Estimated by a model fitted to DFT

crystal & method & W_sep [J/m²] \\
\hline
Pm-3m LuPd(110) on P-62m Pt2Ge(10-11) & ML-predicted r²SCAN+rVV10 & 3.63 \\